Surrogate-model predictions for known or invented materials (not first-principles results):

Formula; Symmetry; Functional; Electronic contribution to the dielectric constant
monoclinic Cd2PdI6; P2_1/c, no. 14; ML-hybrid DFT (HSE06); 5.3
Hg2GeSe4; P-42m; ML-r²SCAN and r²SCAN+rVV10; 9
tetragonal VZrSeO6; P4_2nm, no. 102; ML-r²SCAN+U and HSE06; 5.0
monoclinic KYMo2O8; C2/c, no. 15; ML-DFT (r2SCAN); 4.0